Estimates for ideal, clean interfaces

formula	theory	remark	work of separation W_sep [J/m^2]
film of Zr(0001) on YAlO3(100)	ML-r2SCAN+rVV10	this method failed a lab check: a work of adhesion's change between two substrates	2.27
Pnnm NiSb2(010) on Pnma Ru2Si(010)	ML-r2SCAN+rVV10	-	2.21
cubic OsSi(100) grown on tetragonal BaS3(001)	ML-r2SCAN+rVV10	-	1.99
cubic ScAl3(100) grown on hexagonal Sr(10-10)	ML-r2SCAN+rVV10	-	1.56
B2 TmTl(111) grown on cubic LiBr(100)	ML-r2SCAN+rVV10	this method failed a lab check: work of separation	0.57
P-3m1 TiTe2(0001) on R-3 NiTiO3(0001)	ML-r2SCAN+rVV10	this method failed a lab check: work of separation	0.69
R-3m Pt2Te3(0001) on R-3m PtCoO2(01-12)	ML-r2SCAN+rVV10	-	0.81
L12 NbRh3(100) grown on K2NiF4-type Ba2ZrS4(001)	ML-r2SCAN+rVV10	this method failed a lab check: work of separation	1.73
hexagonal Tm(0001) grown on Mn5Si3-type Ti5Si3(10-11)	ML-r2SCAN+rVV10	-	3.05
film of Pb(001) on corundum-structured Al2O3(11−20)	ML-r2SCAN+rVV10	this method failed a lab check: a work of adhesion's change between two substrates	0.47
film of Au(111) on YF3(001)	ML-r2SCAN+rVV10	this method failed a lab check: a work of adhesion's change between two substrates	0.51
C2/m CoGe(100) on R-3m SrSn2As2(0001)	ML-r2SCAN+rVV10	-	1.32